Estimates from a network trained on simulations for materials that may not exist

Calculations on TaMoN deposited on InGaP₂(001) with ML-r2SCAN yield an interface energy per unit area of 0.34 J/m2.
With ML-r2SCAN, we obtain for Ag₃Sn deposited on GaN(0001) an interface energy per unit area of 1.35 J/m2.